Surrogate-model predictions for real and hypothetical materials (not simulated directly):

ML-r2SCAN+rVV10 run on Ba2CaGa2As4 in C2/m finished: predicted smallest valence-to-conduction band separation at the same k-point = 0.31 eV
ML-r2SCAN+U run on Mn2BiRuO6 in R3 finished: predicted smallest valence-to-conduction band separation at the same k-point = 0.52 eV
ML-HSE06 hybrid DFT run on Al(NO3)2F in R-3 finished: predicted smallest valence-to-conduction band separation at the same k-point = 5.56 eV
ML-r2SCAN+rVV10 run on C₁₀H₈I₂N₂Mn in C2/c, No. 15 finished: predicted smallest valence-to-conduction band separation at the same k-point = 1.87 eV
ML-HSE06+D3 run on Cs₂SnSe₃ (cesium tin selenide) in P1̄, No. 2 finished: predicted smallest valence-to-conduction band separation at the same k-point = 2.84 eV
ML-HSE06 hybrid DFT run on Co3O2F4 in P-1 finished: predicted smallest valence-to-conduction band separation at the same k-point = 2.05 eV
ML-HSE06 hybrid DFT run on LiTlO₂ (lithium thallium oxide) in P6₃/mmc, No. 194 finished: predicted smallest valence-to-conduction band separation at the same k-point = 2.03 eV
ML-HSE06 hybrid DFT run on Cs₂Tl₈Al₁₀HfGe₉O₄₀ in P1, No. 1 finished: predicted smallest valence-to-conduction band separation at the same k-point = 4.58 eV
ML-HSE06 hybrid DFT run on Li₆PuAg₂O₆ (lithium plutonium silver oxide) in R3̄, No. 148 finished: predicted smallest valence-to-conduction band separation at the same k-point = 2.94 eV
ML-HSE06 hybrid DFT run on BaCaNdCsTe₄ in P2/m, No. 10 (remark: 4f levels left out) finished: predicted smallest valence-to-conduction band separation at the same k-point = 1.91 eV
ML-HSE06 hybrid DFT run on CsRbGa₂Br₈ (cesium rubidium gallium bromide) in R3̄, No. 148 finished: predicted smallest valence-to-conduction band separation at the same k-point = 4.93 eV
ML-HSE06 hybrid DFT run on CdH₅C₁₃SeN₂Cl₆ in P1̄, No. 2 finished: predicted smallest valence-to-conduction band separation at the same k-point = 1.92 eV
ML-HSE06 hybrid DFT run on MoSiON₅H₁₂F₇ in Pc, No. 7 finished: predicted smallest valence-to-conduction band separation at the same k-point = 3.73 eV
ML-HSE06 hybrid DFT run on LaSb₃O₆ in P2₁, No. 4 finished: predicted smallest valence-to-conduction band separation at the same k-point = 3.46 eV
ML-HSE06+D3 run on Tl8In6Te11 in Cm finished: predicted smallest valence-to-conduction band separation at the same k-point = 1.08 eV
ML-r2SCAN+U+rVV10 run on CaMnPd₂O₆ (calcium manganese palladium oxide) in R3, No. 146 finished: predicted smallest valence-to-conduction band separation at the same k-point = 0.83 eV